Rough figures, taken from calculations and perturbed at random

formula & symmetry & case & theory & remark & result \\
\hline
monoclinic hafnia & - & defect pair of Hf-site W and a native O interstitial & approximate DFT-HSE06 & - & transition level above valence band (0/-1) 3.13 eV \\
boron nitride (BN) & F-43m & defect pair of B-site Mg and N-site O & approximate DFT-HSE06 & at or just beyond a band edge in HSE06 & transition level above valence band (0/-2) 6.18 eV \\
beta-gallium(III) oxide & - & defect pair of Ga-site Si and Ga-site Sn & approximate DFT-HSE06 & at or just beyond a band edge in HSE06 & transition level above valence band (+2/0) 4.35 eV \\
monoclinic zirconium dioxide & - & Zr-site Ga & approximate DFT-HSE06 & - & transition level above valence band (0/-1) 0.78 eV \\